These calculated values have been blurred a little, so none is exact.

For the E_m in the (1 0 0) plane (upper bound) for migration of the Ge_Al–Vac_Al pair in θ-aluminium oxide (2- charge state), the approximate DFT (r2SCAN) value is 3.43 eV.
For an O–As defect pair (O_i–As_Si) in zinc-blende SiGe (No. 216, modeled as an ordered alloy) (remark: As_Si–O_i(+1) can rearrange into a lower defect), the complex binding energy (neutral defects, energy released on pairing) expected from approximate hybrid DFT (HSE06) is 0.61 eV.
The complex binding energy ((B_Si-C_O)^{-2} formed from B_Si^{-1} + C_O^{-1}, energy released on pairing) that approximate hybrid DFT (HSE06) assigns to a C–B defect pair (CO–BSi) in alpha-quartz silicon dioxide (No. 154) is -1.27 eV.
The short answer is that the approximate r2SCAN+rVV10 with HSE06 band edges band offset VBM(Ag2SO4) − VBM(NaTmS2) for orthorhombic Ag2SO4 (011) on a rhombohedral NaTmS2 (10-14) substrate (remark: 4f levels left out) is about -0.70 eV.
When substitutional Tl on Ge or Si sites at the Ge/Si(001) interface (2D concentration of 1.69×10¹⁴ atoms per cm²) is treated with approximate hybrid DFT (HSE06), the segregation energy relative to bulk silicon is -0.51 eV.
The approximate DFT (r2SCAN) functional places the energy of segregation per defect for the Rh Σ5(210) GB with interstitial B (site 1) and substitutional P (large-volume site) at -1.30 eV.
For Cl in an interfacial interstitial site of the Ge-on-Si0.25Ge0.75(001) heterostructure (2D concentration of 1.59×10¹⁴ atoms per cm²) (remark: another sort of site lies lower; the alloy is an ordered stand-in), we find the approximate DFT (r2SCAN) energy to transfer the dopant from the Si0.25Ge0.75 interior to the interface to be 0.02 eV.
With approximate r2SCAN (Ansatz, on a learned potential's structure, mesh ang: 32), the energy of segregation per defect for the Σ13(320) Mo GB (variant 2) with C_i in cavity 1 plus C_i in cavity 2 is about -2.6 eV.
We report the approximate hybrid DFT (HSE06) change in the band discontinuities ΔE_v and ΔE_c (Al0.25Ga0.75N minus GaN) for P in place of N at the interface of Al0.25Ga0.75N on GaN(0001) (2.85×10¹⁴ per cm²) as about -0.18 eV.
For interstitial Sn (Sn_i) diffusion in zinc-blende ZnTe (2+ charge state), approximate hybrid DFT (HSE06) gives the migration energy (E_m) for three-dimensional transport as 0.32 eV.
For reference, the approximate hybrid DFT (HSE06) metastable (−1/−2) CTL below the CBM for Ge on Si's site next to interstitial O in beta-Si3N4 (P63/m) (remark: the host may rearrange around Ge_Si–O_i(-2)) is about 3.31 eV.
In approximate DFT (r2SCAN), the acceptor ionization energy (0/−1) associated with a Sn–Al defect pair (SnC–AlC) in diamond (carbon) is about 3.07 eV.
